A fitted model's guesses for real and hypothetical materials.

Crystal; Symmetry; Case; Functional; Remark; Result
In2GaAlP4; #17; -; ML-r2SCAN+rVV10; -; bulk modulus 80 GPa
Pm-3m LaZn(110) on Fm-3m MgS(100); -; -; ML-r2SCAN+rVV10 with HSE06 band edges; this method failed a lab check; electron barrier 0.7 eV
NiMnTe3; #148; -; ML-HSE06; -; estimated band gap 0.0 eV
CuInS2; #122; (110) surface, from the bulk band edges; ML-HSE06; -; ionization potential 5.8 eV
Pt2Ga3/GaSb(100) Schottky junction; -; -; ML-r2SCAN with HSE06 band edges; this method failed a lab check; electron barrier 0.4 eV
InP/In0.75Al0.25As0.375P0.625 on InP(001); -; -; ML-HSE06 + SOC; this method failed a lab check; hole barrier from the first layer into the second -0.1 eV
C22H4F10N4O2; #2; -; ML-HSE06; -; estimated band gap 2.4 eV
a-Ge32Si10Se58; -; -; ML-HSE06; a learned potential made the glass; estimated gap without tail states 2.2 eV
MgPtAl; #194; (0001) surface; ML-r2SCAN; -; work function 3.4 eV
Sr7Li3Ca3PaTe14; #2; -; ML-r2SCAN+rVV10; -; electron effective mass 17 m_e
bilayer VGeTe3; -; -; ML-r2SCAN+rVV10; this method failed a lab check; work of separation 0.30 J/m²
a-Ir26B45Al29; -; -; ML-r2SCAN; a learned potential made the glass; formation energy -0.3 eV/atom